Machine-learning estimates, not calculations

1. α-quartz SiO2 in P3221, Fe on Si's site next to Hf on Si's site: ML-predicted HSE06 (remark: shallow levels aren't counted) transition level above valence band (+1/0) 0.96 eV
2. HfO4Zr in Pc, monoclinic, interstitial H atom adjacent to substitutional Si on the O site, an ordered alloy: ML-HSE06 (remark: shallow levels aren't counted) transition level above valence band (+1/-1) 3.21 eV
3. monoclinic ZrO2 in P21/c, In on Zr's site next to P on O's site: estimated HSE06 (remark: shallow levels aren't counted) transition level above valence band (+4/+2) 2.39 eV